Machine-learning estimates, not calculations

compound  functional  remark  work of interfacial separation [J/m²]
tetragonal TiAl3(001) on a monoclinic La2Si2O7(011) substrate  ML-predicted r²SCAN+rVV10  this method failed a lab check: work of separation  1.3
tetragonal Ir3Si(110) on a TiO2(112) (I4_1/amd) substrate  ML-predicted r²SCAN+rVV10  this method failed a lab check: work of separation  1.96